## Sc<sub>4</sub>Hf<sub>11</sub>C<sub>14</sub> (space group #12)
ML-r²SCAN results
estimated bandgap: 0.00 eV

## Ta(111)/1L-HfSe<sub>2</sub>
ML-r2SCAN+rVV10 results
work of separation without relaxation: 1.89 J m⁻²

## BaLa<sub>2</sub>CrO<sub>5</sub> (space group #4)
ML-r2SCAN+U results
hole eff. mass: 15.1 m_0

## hexagonal Zr<sub>5</sub>Al<sub>3</sub>C(10-10)/hexagonal SrTa<sub>4</sub>O<sub>11</sub>(10-12) Schottky contact
ML-r2SCAN+rVV10 with HSE06 band edges results
remark: this method failed a lab check
n-type Schottky barrier height: 0.65 eV

## Ta<sub>4</sub>Fe<sub>4</sub>Sn<sub>7</sub> (space group #139)
ML-r2SCAN+rVV10 results
estimated bandgap: 0.00 eV

## PtBa (space group #198)
ML-r²SCAN results
remark: without LO-TO splitting
highest-frequency Γ mode without LO–TO splitting: 127 1/cm

## La (lanthanum metal) (space group #194), Sn in dilute solid solution
ML-r²SCAN results
heat of solution ΔH<sub>sol</sub> from the pure element: -1.78 eV

## ZrSiO<sub>4</sub>(101)–RuAl(110) interface
ML-r2SCAN+rVV10 with HSE06 band edges results
n-type Schottky barrier height: 2.77 eV